Estimates for ideal, clean interfaces

estimated r2SCAN+rVV10 gives SnSe (010) [Cmcm] with a rhombohedral RbLaO2 (10-14) overlayer a work of separation of 0.52 J/m². estimated r2SCAN+rVV10 gives TiAl (101)/zircon-type YVO4 (110) (remark: this method failed a lab check: a work of adhesion's change between two substrates) a work of separation of 1.74 J/m². estimated r2SCAN+rVV10 predicts that hexagonal Dy (10-10) with a hexagonal TaB2 (0001) overlayer has a work of separation of 4.35 J/m². estimated r2SCAN+rVV10 gives rhombohedral KDyS2 (10-14) with a β-Ta2N (10-10) overlayer (remark: this method failed a lab check: work of separation) a work of separation of 1.49 J/m². estimated r2SCAN+rVV10 gives trigonal SrMg2Bi2 (0001) with a body-centered cubic Nb (110) overlayer (remark: this method failed a lab check: work of separation) a work of separation of 1.64 J/m². estimated r2SCAN+rVV10 predicts that Fm-3m Co2FeAl(100) on Fm-3m HgF2(110) (remark: this method failed a lab check: work of separation) has a work of separation of 3.7 J/m². estimated r2SCAN+rVV10 predicts that Re (0001)/BaO-terminated cubic perovskite-type BaTiO3 (001) (remark: this method failed a lab check: a work of adhesion's change between two substrates) has a work of separation of 0.77 J/m². estimated r2SCAN+rVV10 predicts that MAX-phase Ti2GaN (0001) with a FeB-type ZrGe (001) overlayer has a work of separation of 3.77 J/m². estimated r2SCAN+rVV10 gives Fm-3m TaN(100) on P63/mmc MoS2(0001) (remark: this method failed a lab check: work of separation) a work of separation of 1.1 J/m². estimated r2SCAN+rVV10 gives Mg (0001)/Hf-terminated aluminium diboride-type HfB2 (0001) (remark: this method has passed no lab check, and failed one on pairs that react) a work of separation of 2.63 J/m². estimated r2SCAN+rVV10 gives cubic BaMoO3 (100) with a tetragonal Hf2Si (001) overlayer a work of separation of 3.83 J/m². estimated r2SCAN+rVV10 predicts that Bi (0001)/orthorhombic perovskite-type CaSnO3 (001) (remark: this method failed a lab check: a work of adhesion's change between two substrates) has a work of separation of 0.47 J/m². estimated r2SCAN+rVV10 predicts that I4/mcm TiSb2(101) on R-3m RbTmO2(10-11) (remark: this method failed a lab check: work of separation) has a work of separation of 1.05 J/m². estimated r2SCAN+rVV10 gives P63/mmc Zr3Al3C5(0001) on R-3m Bi4Se3(0001) a work of separation of 1.52 J/m². estimated r2SCAN+rVV10 predicts that tetragonal PrOI (001) with a cubic Ge (111) overlayer has a work of separation of 0.26 J/m². estimated r2SCAN+rVV10 gives Pt3Sn (111)/Al-terminated 211 MAX-type Ta2AlC (0001) (remark: this method has passed no lab check, and failed one on pairs that react) a work of separation of 3.88 J/m². estimated r2SCAN+rVV10 predicts that hexagonal AlN (10-10) with an orthorhombic Nb2B3 (010) overlayer (remark: this method failed a lab check: work of separation) has a work of separation of 2.65 J/m². estimated r2SCAN+rVV10 predicts that monoclinic In6S7 (001) with an orthorhombic TlF (100) overlayer has a work of separation of 0.23 J/m². estimated r2SCAN+rVV10 predicts that hexagonal Ho (0001) with a hexagonal YB2 (10-11) overlayer has a work of separation of 2.67 J/m². estimated r2SCAN+rVV10 predicts that orthorhombic Pd3S (111) with a cubic TiC (100) overlayer has a work of separation of 2.4 J/m². estimated r2SCAN+rVV10 predicts that Im-3m Fe(100) on I41/amd MoB(001) has a work of separation of 4.96 J/m². estimated r2SCAN+rVV10 predicts that cubic NaBr (110) with a rhombohedral RbTbS2 (0001) overlayer has a work of separation of 0.19 J/m². estimated r2SCAN+rVV10 predicts that marcasite-type OsSb2 (010) with a tetragonal TiAl (101) overlayer (remark: this method failed a lab check: work of separation) has a work of separation of 2.41 J/m². estimated r2SCAN+rVV10 predicts that cubic LaSn3 (110) with a tetragonal Hf3Ge2 (111) overlayer has a work of separation of 2.38 J/m². estimated r2SCAN+rVV10 predicts that tetragonal Pd4Se (100) with a tetragonal SrGa4 (101) overlayer has a work of separation of 3.48 J/m². estimated r2SCAN+rVV10 gives hexagonal MoN (10-10) with a NaCl-type InTe (100) overlayer a work of separation of 1.29 J/m². estimated r2SCAN+rVV10 gives tetragonal Rb2CaH4 (001) with a cubic Cu3Au (110) overlayer (remark: this method failed a lab check: work of separation) a work of separation of 0.88 J/m². estimated r2SCAN+rVV10 predicts that Pa-3 RuTe2(110) on F-43m ZnS(110) has a work of separation of 0.65 J/m². estimated r2SCAN+rVV10 gives tetragonal Zr2Si (001) with a CsCl-type HoRh (110) overlayer a work of separation of 3.24 J/m². estimated r2SCAN+rVV10 gives Pm-3m TmIn3(100) on P6/mmm ZrB2(10-11) a work of separation of 2.52 J/m². estimated r2SCAN+rVV10 gives Pnma ZrPtGe(100) on I4/m Hf5Te4(110) a work of separation of 2.07 J/m². estimated r2SCAN+rVV10 predicts that hexagonal WS2 (0001) with a cubic ScB12 (111) overlayer (remark: this method failed a lab check: work of separation) has a work of separation of 0.74 J/m².